ML estimates for possibly hypothetical materials:

In0.5Ga0.5As0.4375P0.5625/In0.4375Al0.4375Ga0.125As on GaSb(001) by ML-HSE06 + SOC (remark: this method failed a lab check) => valence band offset of In₀.₅Ga₀.₅As₀.₄₃₇₅P₀.₅₆₂₅ with respect to In₀.₄₃₇₅Al₀.₄₃₇₅Ga₀.₁₂₅As 0.1 eV
HgₓMg₁₋ₓS (x = 0.3125)/Si₀.₇₈₁₂₅Ge₀.₁₂₅Sn₀.₀₉₃₇₅ heterojunction on a (110) Si₀.₇₅Ge₀.₂₅ substrate by ML-HSE06 + SOC (remark: this method failed a lab check) => valence band offset of Hg₀.₃₁₂₅Mg₀.₆₈₇₅S with respect to Si₀.₇₈₁₂₅Ge₀.₁₂₅Sn₀.₀₉₃₇₅ -1.7 eV
InₓGa₁₋ₓN (x = 0.1875)/AlₓGa₁₋ₓN (x = 0.9375) heterojunction on a (101̄0) Al₀.₃₇₅Ga₀.₆₂₅N substrate by ML-HSE06 + SOC (remark: this method failed a lab check) => valence band offset of In₀.₁₈₇₅Ga₀.₈₁₂₅N with respect to Al₀.₉₃₇₅Ga₀.₀₆₂₅N 1.0 eV
Si₁₋ₓGeₓ (x = 0.25)/Si₀.₇₈₁₂₅Ge₀.₁₈₇₅Sn₀.₀₃₁₂₅ heterojunction on a (110) Ge substrate by ML-HSE06 + SOC (remark: this method failed a lab check) => valence band offset of Si₀.₇₅Ge₀.₂₅ with respect to Si₀.₇₈₁₂₅Ge₀.₁₈₇₅Sn₀.₀₃₁₂₅ 0.0 eV
GaₓAl₁₋ₓAs (x = 0.75)/AlSb heterojunction on a (001) InP substrate by ML-HSE06 + SOC (remark: this method failed a lab check) => valence band offset of Ga₀.₇₅Al₀.₂₅As with respect to AlSb -0.4 eV
In0.0625Al0.625Ga0.3125N/In0.25Al0.6875Ga0.0625N on GaN(0001) by ML-HSE06 + SOC (remark: this method failed a lab check) => valence band offset of In₀.₀₆₂₅Al₀.₆₂₅Ga₀.₃₁₂₅N with respect to In₀.₂₅Al₀.₆₈₇₅Ga₀.₀₆₂₅N -0.2 eV
Hg0.25Zn0.5625Cd0.1875Se0.4375Te0.5625/AlAs0.5Sb0.5 on GaSb(001) by ML-HSE06 + SOC (remark: this method failed a lab check) => valence band offset of Hg₀.₂₅Zn₀.₅₆₂₅Cd₀.₁₈₇₅Se₀.₄₃₇₅Te₀.₅₆₂₅ with respect to AlAs₀.₅Sb₀.₅ -0.2 eV
Al₀.₁₈₇₅Ga₀.₈₁₂₅As₀.₇₅P₀.₂₅/Si₀.₆₈₇₅Ge₀.₁₈₇₅Sn₀.₁₂₅ heterojunction on a (001) In₀.₈₁₂₅Ga₀.₁₈₇₅P substrate by ML-HSE06 + SOC (remark: this method failed a lab check) => valence band offset of Al₀.₁₈₇₅Ga₀.₈₁₂₅As₀.₇₅P₀.₂₅ with respect to Si₀.₆₈₇₅Ge₀.₁₈₇₅Sn₀.₁₂₅ -0.3 eV
GaSb/In₀.₅Al₀.₁₂₅Ga₀.₃₇₅As₀.₈₁₂₅Sb₀.₁₈₇₅ heterojunction on a (110) GaAs substrate by ML-HSE06 + SOC (remark: this method failed a lab check) => valence band offset of GaSb with respect to In₀.₅Al₀.₁₂₅Ga₀.₃₇₅As₀.₈₁₂₅Sb₀.₁₈₇₅ 0.7 eV
Si0.75Ge0.25/Al0.4375Ga0.5625As on Ge(001) by ML-HSE06 + SOC (remark: this method failed a lab check) => valence band offset of Si₀.₇₅Ge₀.₂₅ with respect to Al₀.₄₃₇₅Ga₀.₅₆₂₅As 0.3 eV
ZnSe₁₋ₓTeₓ (x = 0.625)/InAs₁₋ₓPₓ (x = 0.6875) heterojunction on a (110) InP substrate by ML-HSE06 + SOC (remark: this method failed a lab check) => valence band offset of ZnSe₀.₃₇₅Te₀.₆₂₅ with respect to InAs₀.₃₁₂₅P₀.₆₈₇₅ 0.0 eV
AlAs₁₋ₓPₓ (x = 0.4375)/In₀.₅Ga₀.₅As₀.₈₇₅Sb₀.₁₂₅ heterojunction on a (001) In₀.₄₃₇₅Ga₀.₅₆₂₅As substrate by ML-HSE06 + SOC (remark: this method failed a lab check) => valence band offset of AlAs₀.₅₆₂₅P₀.₄₃₇₅ with respect to In₀.₅Ga₀.₅As₀.₈₇₅Sb₀.₁₂₅ -0.7 eV
Si₀.₃₇₅Ge₀.₅₉₃₇₅Sn₀.₀₃₁₂₅/Si heterojunction on a (001) Ge substrate by ML-HSE06 + SOC (remark: this method failed a lab check) => valence band offset of Si₀.₃₇₅Ge₀.₅₉₃₇₅Sn₀.₀₃₁₂₅ with respect to Si 0.3 eV
AlAs0.8125P0.1875/Al0.8125Ga0.1875As0.4375P0.5625 on GaAs(001) by ML-HSE06 + SOC (remark: this method failed a lab check) => valence band offset of AlAs₀.₈₁₂₅P₀.₁₈₇₅ with respect to Al₀.₈₁₂₅Ga₀.₁₈₇₅As₀.₄₃₇₅P₀.₅₆₂₅ 0.0 eV
AlₓGa₁₋ₓSb (x = 0.3125)/GaSb heterojunction on a (001) InP substrate by ML-HSE06 + SOC (remark: this method failed a lab check) => valence band offset of Al₀.₃₁₂₅Ga₀.₆₈₇₅Sb with respect to GaSb -0.1 eV
InₓGa₁₋ₓSb (x = 0.5)/In₀.₃₁₂₅Ga₀.₆₈₇₅As₀.₂₅Sb₀.₇₅ heterojunction on a (110) GaSb substrate by ML-HSE06 + SOC (remark: this method failed a lab check) => valence band offset of In₀.₅Ga₀.₅Sb with respect to In₀.₃₁₂₅Ga₀.₆₈₇₅As₀.₂₅Sb₀.₇₅ 0.3 eV
In₀.₀₆₂₅Al₀.₉₃₇₅As₀.₆₈₇₅Sb₀.₃₁₂₅/InP₁₋ₓSbₓ (x = 0.125) heterojunction on a (001) InP substrate by ML-HSE06 + SOC (remark: this method failed a lab check) => valence band offset of In₀.₀₆₂₅Al₀.₉₃₇₅As₀.₆₈₇₅Sb₀.₃₁₂₅ with respect to InP₀.₈₇₅Sb₀.₁₂₅ 0.0 eV
Ge/Al₀.₆₂₅Ga₀.₃₇₅As₀.₈₇₅P₀.₁₂₅ heterojunction on a (001) GaAs substrate by ML-HSE06 + SOC (remark: this method failed a lab check) => valence band offset of Ge with respect to Al₀.₆₂₅Ga₀.₃₇₅As₀.₈₇₅P₀.₁₂₅ 1.0 eV
AlₓGa₁₋ₓN (x = 0.75)/MgₓZn₁₋ₓO (x = 0.125) heterojunction on a (0001) In₀.₃₁₂₅Ga₀.₆₈₇₅N substrate by ML-HSE06 + SOC (remark: this method failed a lab check) => valence band offset of Al₀.₇₅Ga₀.₂₅N with respect to Mg₀.₁₂₅Zn₀.₈₇₅O -0.2 eV
Zn₀.₇₅Cd₀.₂₅S₀.₅Te₀.₅/AlAs₁₋ₓPₓ (x = 0.125) heterojunction on a (001) GaAs₀.₉₃₇₅Sb₀.₀₆₂₅ substrate by ML-HSE06 + SOC (remark: this method failed a lab check) => valence band offset of Zn₀.₇₅Cd₀.₂₅S₀.₅Te₀.₅ with respect to AlAs₀.₈₇₅P₀.₁₂₅ 0.2 eV
Hg0.6875Cd0.3125Te/ZnTe on CdS(110) by ML-HSE06 + SOC (remark: this method failed a lab check) => valence band offset of Hg₀.₆₈₇₅Cd₀.₃₁₂₅Te with respect to ZnTe 0.6 eV
AlₓGa₁₋ₓAs (x = 0.875)/InAs₁₋ₓPₓ (x = 0.875) heterojunction on a (110) GaSb substrate by ML-HSE06 + SOC (remark: this method failed a lab check) => valence band offset of Al₀.₈₇₅Ga₀.₁₂₅As with respect to InAs₀.₁₂₅P₀.₈₇₅ 0.1 eV
AlSb/AlAs0.125Sb0.875 on InP(001) by ML-HSE06 + SOC (remark: this method failed a lab check) => valence band offset of AlSb with respect to AlAs₀.₁₂₅Sb₀.₈₇₅ 0.1 eV
InₓGa₁₋ₓP (x = 0.5625)/In₀.₂₅Al₀.₇₅As₀.₃₁₂₅P₀.₆₈₇₅ heterojunction on a (001) InP substrate by ML-HSE06 + SOC (remark: this method failed a lab check) => valence band offset of In₀.₅₆₂₅Ga₀.₄₃₇₅P with respect to In₀.₂₅Al₀.₇₅As₀.₃₁₂₅P₀.₆₈₇₅ 0.2 eV
InAs₁₋ₓPₓ (x = 0.5)/In₀.₂₅Ga₀.₇₅As₀.₁₈₇₅Sb₀.₈₁₂₅ heterojunction on a (001) InP substrate by ML-HSE06 + SOC (remark: this method failed a lab check) => valence band offset of InAs₀.₅P₀.₅ with respect to In₀.₂₅Ga₀.₇₅As₀.₁₈₇₅Sb₀.₈₁₂₅ -0.9 eV
In₀.₁₈₇₅Al₀.₁₂₅Ga₀.₆₈₇₅Sb/InₓGa₁₋ₓAs (x = 0.5625) heterojunction on a (001) InP substrate by ML-HSE06 + SOC (remark: this method failed a lab check) => valence band offset of In₀.₁₈₇₅Al₀.₁₂₅Ga₀.₆₈₇₅Sb with respect to In₀.₅₆₂₅Ga₀.₄₃₇₅As 0.9 eV
Hg₀.₆₈₇₅Zn₀.₃₁₂₅S₀.₀₆₂₅Te₀.₉₃₇₅/InₓAl₁₋ₓSb (x = 0.4375) heterojunction on a (110) In₀.₃₇₅Al₀.₆₂₅Sb substrate by ML-HSE06 + SOC (remark: this method failed a lab check) => valence band offset of Hg₀.₆₈₇₅Zn₀.₃₁₂₅S₀.₀₆₂₅Te₀.₉₃₇₅ with respect to In₀.₄₃₇₅Al₀.₅₆₂₅Sb -0.1 eV
MgS/ZnₓMg₁₋ₓSe (x = 0.6875) heterojunction on a (001) ZnSe substrate by ML-HSE06 + SOC (remark: this method failed a lab check) => valence band offset of MgS with respect to Zn₀.₆₈₇₅Mg₀.₃₁₂₅Se -1.4 eV
Si0.6875Ge0.3125/In0.0625Al0.4375Ga0.5As on Si(110) by ML-HSE06 + SOC (remark: this method failed a lab check) => valence band offset of Si₀.₆₈₇₅Ge₀.₃₁₂₅ with respect to In₀.₀₆₂₅Al₀.₄₃₇₅Ga₀.₅As 0.0 eV
In0.3125Ga0.6875As0.1875Sb0.8125/AlAs0.125Sb0.875 on In0.75Al0.25As(001) by ML-HSE06 + SOC (remark: this method failed a lab check) => valence band offset of In₀.₃₁₂₅Ga₀.₆₈₇₅As₀.₁₈₇₅Sb₀.₈₁₂₅ with respect to AlAs₀.₁₂₅Sb₀.₈₇₅ 0.5 eV
AlAs₁₋ₓSbₓ (x = 0.375)/Al₀.₂₅Ga₀.₇₅As₀.₀₆₂₅Sb₀.₉₃₇₅ heterojunction on a (001) In₀.₂₅Ga₀.₇₅As substrate by ML-HSE06 + SOC (remark: this method failed a lab check) => valence band offset of AlAs₀.₆₂₅Sb₀.₃₇₅ with respect to Al₀.₂₅Ga₀.₇₅As₀.₀₆₂₅Sb₀.₉₃₇₅ -0.9 eV
Al₀.₈₁₂₅Ga₀.₁₈₇₅As₀.₈₇₅Sb₀.₁₂₅/InₓAl₁₋ₓP (x = 0.5) heterojunction on a (001) GaAs substrate by ML-HSE06 + SOC (remark: this method failed a lab check) => valence band offset of Al₀.₈₁₂₅Ga₀.₁₈₇₅As₀.₈₇₅Sb₀.₁₂₅ with respect to In₀.₅Al₀.₅P 0.6 eV